Estimated by a model fitted to DFT

Task: estimate the estimated r2SCAN+rVV10 result for Im-3m Ta(100) on Fm-3m SrS(100) (remark: this method failed a lab check: work of separation).
Answer: work of separation per unit area 1.11 J/m²

Q: What does estimated r2SCAN+rVV10 give for Fm-3m ZrC(100) on R-3m LaCuO2(11-20) (remark: this method failed a lab check: work of separation)?
A: The work of separation per unit area is 1.26 J/m².

Task: estimate the estimated r2SCAN+rVV10 result for Fe$_4$N(110) with a Ti$_3$AlC$_2$(0001) overlayer.
Answer: work of separation per unit area 4.38 J/m²

Task: estimate the estimated r2SCAN+rVV10 result for FeAl$_3$Si$_2$(001) with a Fe(110) overlayer.
Answer: work of separation per unit area 3.72 J/m²

Task: estimate the estimated r2SCAN+rVV10 result for I4/mmm TaNi2(110) on F-43m CdTe(111)A (remark: this method failed a lab check: work of separation).
Answer: work of separation per unit area 1.67 J/m²

Q: What does estimated r2SCAN+rVV10 give for Pt$_3$Si(10-1) with an AlB2-type YSi$_2$(10-11) overlayer?
A: The work of separation per unit area is 2.99 J/m².

Q: What does estimated r2SCAN+rVV10 give for R-3m Sb2Te3(0001) on R-3 MnTiO3(0001)?
A: The work of separation per unit area is 0.45 J/m².

Q: What does estimated r2SCAN+rVV10 give for ScAlN$_2$(010) [wurtzite (10-10)] with a V$_2$GaC(0001) overlayer (remark: this method failed a lab check: work of separation)?
A: The work of separation per unit area is 2.64 J/m².

Task: estimate the estimated r2SCAN+rVV10 result for Im-3m Nb(110) on Pm-3m HoRh(111).
Answer: work of separation per unit area 3.76 J/m²

Q: What does estimated r2SCAN+rVV10 give for an Os(0001)/rutile-structured GeO$_2$(100) stack (remark: this method failed a lab check: a work of adhesion's change between two substrates)?
A: The interface separation energy is 1.34 J/m².

Q: What does estimated r2SCAN+rVV10 give for Si$_2$N$_2$O(100) with a PdF$_4$(100) overlayer?
A: The work of separation per unit area is 3.37 J/m².

Q: What does estimated r2SCAN+rVV10 give for SrY$_2$O$_4$(001) with a ThNi$_2$(0001) overlayer (remark: this method failed a lab check: work of separation)?
A: The work of separation per unit area is 1.41 J/m².